Crystal & Theory & Remark & Total dielectric constant (electronic + ionic) \\
\hline
amorphous 94.2In2O3·5.8GeO2 & ML-DFT (r2SCAN) & a learned potential made the glass & 15.9 \\